ML estimates for known or invented materials:

monoclinic InNbP4O14 in P21/c; ML-r2SCAN shifted to the HSE06 gap; direct absorption at 589 nm 0.0 per μm